# Values estimated by a neural network (not calculations)

Ir2Te3 [R-3c] by ML-r2SCAN => reflectance at the local minimum of the reflection spectrum 44.1 %